# Surrogate-model predictions for possibly hypothetical materials (not simulated directly)

Task: estimate the ML-HSE06 + spin-orbit coupling result for the In0.4375Al0.1875Ga0.375P/Zn0.9375Mg0.0625S0.3125Se0.6875 interface (substrate: InP(001)) (remark: this method failed a lab check).
Answer: electron barrier from In0.4375Al0.1875Ga0.375P into Zn0.9375Mg0.0625S0.3125Se0.6875 -0.07 eV

Q: What does ML-r2SCAN+rVV10 give for Ca2GaGeAs (P21/m)?
A: The predicted electronic band gap is 0.00 eV.

Task: estimate the ML-r²SCAN result for dilute-limit Ti incorporation in Ag (P63/mmc).
Answer: solution energy E_sol (elemental solute reference) 0.63 eV

Q: What does ML-HSE06 give for K4Li2Al3Fe3O12 (Pc)?
A: The predicted electronic band gap is 4.40 eV.